{"compound": "Ag6CrO4(SeO4)", "space_group": "#141", "system": "neutral Cr monovacancy (V_Cr), at the Cr-rich extreme", "method": "ML-r²SCAN", "formation energy [eV]": 9.8}
{"compound": "LiAgMgSiS4", "space_group": "P4mm", "method": "ML-r²SCAN, averaged at 300 K, over all directions", "average hole effective mass [mₑ]": 1.2}
{"compound": "Mn6GePbBr16", "space_group": "#7", "method": "ML-r²SCAN+U+rVV10", "m_h [mₑ]": 3}
{"compound": "La0.57Si0.31Ta0.12O0.982N0.529 glass", "method": "ML-r²SCAN", "remark": "a learned potential made the glass", "formation energy E_f [eV/atom]": -2.7}
{"compound": "Hf0.39Y0.33Si0.24Al0.04O0.726N0.726 glass", "method": "ML-r²SCAN+rVV10", "remark": "a learned potential made the glass", "Young's modulus [GPa]": 137}
{"compound": "monoclinic tantalum pentoxide (110)/indium monoselenide (0001) (P63/mmc) stack", "method": "ML-r²SCAN+rVV10", "remark": "this method failed a lab check", "W_sep [J/m2]": 0.4}
{"compound": "amorphous Ta86Sn14 oxide", "method": "ML-r²SCAN with HSE06's shift", "remark": "a learned potential made the glass; this method failed a lab check", "predicted band gap energy by the Tauc method [eV]": 4.5}
{"compound": "42.7Ta2O5·38.7ZrO2·18.5Y2O3 glass", "method": "ML-r²SCAN", "remark": "a learned potential made the glass", "dielectric constant κ (static)": 20}